amorphous Mg₂₆.₃Hf₁₇.₅O₄₆.₁N₁₀.₁ / ML-DFT-r2SCAN (remark: a learned potential made the glass) / static dielectric constant 15.5
amorphous Lu₂₁.₆La₁₈.₄O₆₀ / ML-DFT-r2SCAN (remark: a learned potential made the glass) / static dielectric constant 20.1
amorphous Si55Al29B16 oxynitride with 34% N / ML-DFT-r2SCAN (remark: a learned potential made the glass) / static dielectric constant 6.29
amorphous La₁₁.₁Nb₁₀.₈Ta₉.₈O₆₈.₃ / ML-DFT-r2SCAN (remark: a learned potential made the glass) / static dielectric constant 20.9
amorphous Sn52In21Ga19Zn8 oxide / ML-DFT-r2SCAN (remark: a learned potential made the glass) / static dielectric constant 14.5
amorphous 81.7TiO2–12.4Al2O3–5.9Nb2O5 (mol%) / ML-DFT-r2SCAN (remark: a learned potential made the glass) / static dielectric constant 24.5
amorphous In₁₅.₇Sn₉Si₈.₂Zn₄.₅O₆₂.₅ / ML-DFT-r2SCAN (remark: a learned potential made the glass) / static dielectric constant 12.6
amorphous indium-germanium-phosphorus-tellurium (15 at.% In, 11 at.% Ge, 59 at.% P and 15 at.% Te) / ML-DFT-r2SCAN (remark: a learned potential made the glass) / static dielectric constant 18.9
amorphous Zr₁₀.₄Hf₉.₃Al₇Ta₆.₇O₆₆.₆ / ML-DFT-r2SCAN (remark: a learned potential made the glass) / static dielectric constant 18.3
amorphous Ta58Hf42 oxide / ML-DFT-r2SCAN (remark: a learned potential made the glass) / static dielectric constant 18.3
amorphous La₁₈.₆Si₁₁.₅Ba₉.₅O₆₀.₄ / ML-DFT-r2SCAN (remark: a learned potential made the glass) / static dielectric constant 16.8
amorphous Hf₂₅Te₃.₃Si₂.₇Zr₂.₃O₆₆.₇ / ML-DFT-r2SCAN (remark: a learned potential made the glass) / static dielectric constant 17.5